To the reader: each result here is what a machine-learned model estimates the named functional would give, not a calculation or measurement. Some random noise has been added.

Estimated r2SCAN | the Nb(110)/Ta2B(101) (CuAl2 structure) stack with an amount of N equivalent to 0.50 ML between the layers (remark: not checked against measurements) | work of separation after relaxation | 3.59 J/m2
The relaxed interfacial work of separation for an interface holding Zr at 1/2 monolayer coverage between Rh(111) and olivine-type BeAl2O4(100) (remark: this method failed a lab check: a work of adhesion's change between two substrates), according to estimated r2SCAN+rVV10, is about 3.5 J/m².
Based on estimated r2SCAN+rVV10, the interfacial work of separation for NiAl(110) on α-MoB-type WB(112) with Mn at an areal density of 7.8 nm^-2 where the two meet (remark: this method has passed no lab check, and failed one on pairs that react) is estimated at about 4.0 J/m².
[estimated r2SCAN] The work of separation after relaxation for the Ag(111)/PtCoO2(01-12) (delafossite structure) interface after the addition of O at a coverage of 1/3 ML (remark: not checked against measurements) is about 1.5 J/m2.
For Al(111) on rock salt-type LiF(001) with an amount of O equivalent to 0.33 ML where the two meet (remark: this method failed a lab check: a work of adhesion's change between two substrates), the relaxed work of adhesion at the estimated r2SCAN+rVV10 level of theory is 0.23 J/m2.
For the interfacial work of separation (both surfaces relaxed, impurity retained by the one that binds it more strongly) of Sb(0001) on B-ended ZrB2(0001) (aluminium diboride structure) with O impurities at 4.8e14 cm⁻² between them (remark: not checked against measurements), estimated r2SCAN yields 0.4 J/m².
At the estimated r2SCAN+rVV10 level, the relaxed film-substrate work of separation for the Sn(100)/Fe2P-type Pd2Si(11-21) interface with an amount of O equivalent to 2/3 ML (remark: this method has passed no lab check, and failed one on pairs that react) is 1.7 J/m².
